Within ML-r2SCAN+rVV10, non-crystalline Sr–Zr–La–O (25.6 at.% Sr, 12 at.% Zr, 5.1 at.% La and 57.3 at.% O) (remark: a learned potential made the glass) is found to have a formation energy per atom (E_form) of -3.35 eV/atom. Sr2Pd3 (space group No. 71) was studied in ML-DFT-r2SCAN, where its shear modulus μ equals 24.9 GPa. non-crystalline Nb–Hf–Ta–O (17.2 at.% Nb, 7.1 at.% Hf, 5.3 at.% Ta and 70.4 at.% O) was studied in ML-r2SCAN with HSE06's shift (remark: a learned potential made the glass; this method failed a lab check), where its estimated optical band gap (Tauc) equals 4.28 eV. Within ML-r2SCAN+rVV10, InP(111)A with a La2Si2O7(011) overlayer, fit 3 (remark: this method failed a lab check) is found to have an ideal work of separation (W_sep) of 0.99 J/m^2. Within ML-DFT-r2SCAN, Yb3Ge5 on a H-terminated diamond(110) substrate is found to have a γ_int of 0.31 J/m^2. Within ML-DFT-HSE06, Ca3Mg2Mn9I28 (space group No. 12) is found to have a high-frequency relative permittivity of 4.22. Within ML-HSE06 + spin-orbit coupling, the junction between Ga0.5625Al0.4375As and AlP on a (110) GaP substrate (remark: this method failed a lab check) is found to have a band offset CBM(AlP) − CBM(Al0.4375Ga0.5625As) of -0.23 eV. Within ML-DFT-HSE06, Mg3Cd3Bi2P4 (space group Pnna) is found to have an estimated energy gap of 0.48 eV. Within ML-r2SCAN and r2SCAN+rVV10, TlGe3SbTe5 (space group P61) is found to have an εs of 70. Within ML-DFT-r2SCAN, the (101) surface plane of Fe3Rh3Be2 (space group No. 4) is found to have a γ_surf of 2.42 J/m^2. Within ML-DFT-r2SCAN, Sr2TaN3 (space group No. 64) is found to have a conduction-band effective mass of 0.66 m_0. Within ML-MS2, Sr3Zr8 (space group No. 71) is found to have a ΔHf of 0.19 eV/atom. BiGaO3/Ba0.5Pb0.5Hf0.5Ti0.5O3 on LSAT(001) was studied in an ML model of a dielectric-dependent hybrid + spin-orbit coupling (remark: this method failed a lab check), where its band offset CBM(Ba0.5Pb0.5Hf0.5Ti0.5O3) − CBM(BiGaO3) equals 0.01 eV. Within ML-DD-RSH-CAM, Si on Ga's site in Sr5Ga6O14 (space group P21/c) (remark: further charges may be stable) is found to have an E(1+/0) - E_VBM of 6.55 eV. F-43m ZnSe(110) on P4/nmm LaSF(001) was studied in ML-r2SCAN+rVV10 with HSE06 band edges, where its band offset VBM(ZnSe) − VBM(LaSF) equals 1.27 eV. LaPdH3 (space group C2/c) was studied in ML-r2SCAN+rVV10, where its ΔHf equals -0.62 eV/atom.